Estimated by a model fitted to DFT

Calculations on P63/mmc Mg(0001) on P63/mmc Li3P(10-10) with ML-r2SCAN+rVV10 (remark: this method failed a lab check: work of separation) yield a work of separation of 0.49 J/m². With ML-r2SCAN+rVV10, we obtain for the trigonal Ti3O(10-10)/rhombohedral RhF3(01-12) interface (remark: this method failed a lab check: work of separation) a work of separation of 6.01 J/m². With ML-r2SCAN+rVV10, we obtain for Fm-3m Pt(100) on P4/mmm FePt(001) a work of separation of 6.58 J/m². With ML-r2SCAN+rVV10, we obtain for the cubic Pd13Te3(100)/cubic TiPtSn(100) interface (remark: this method failed a lab check: work of separation) a work of separation of 3.4 J/m².